Estimates, from a fitted model

Columns: ML-estimated highest optical mode frequency [cm^-1]; ML-estimated melting point [kelvin]
C₀.₀₅N₀.₉₅ 3100 117
Sc₂BaSm₂O₇ 690 2435
hexagonal In₁.₈₄Al₀.₀₆Mo₆Se₆ (P6₃/m) 340 1246
RbTaSi₃O₉ 1200 1717
Li0.87Ge0.13 390 699
tetragonal ZrTiS (P4/nmm) 370 2104
TlNaHfO3 640 1336
Na3InSe3 240 995
PbRuO₄ 690 1177
K2LiSc0.98Cr0.02F6 530 1172
Mn₂ZrO₄ 670 1885
ZnHfF₆ 650 1138
PSCl 560 404
Co₀.₃₃Cu₀.₆₇Fe₂O₄ 680 1523
AgBi27Te2I7 130 666
LiAlGa 380 874
Na₄Ca₃Mo₃Se₁₁ 330 1092
K2Na2OsBr8 240 626
Sr₆Fe₃MoW₄O₂₂ 850 1734
BaNa₄Pt₂I₁₃Cl 220 636
Na2PdSe2 240 975
CeB₅.₁Zn₀.₉ 1000 2402
triclinic K₂CdP₄H₁₂C₂S₁₄ (P1̄) 2100 588
RhAg(SO₄)₂ 1200 965
Mn3Nb6O11 660 1920
Hf19ZnH24S2N10 1300 1762
ZrNi₂Sn₀.₉₇Ga₀.₀₃ 220 1747
Sr₁₁C₂N₁₀ 1700 1353
Dy₆CoTe₂ 170 1611
CaTi(PO4)2 1200 1425
Cu₃AsS₃Se 350 908
GaP₀.₅₇Sb₀.₄₃ 360 1160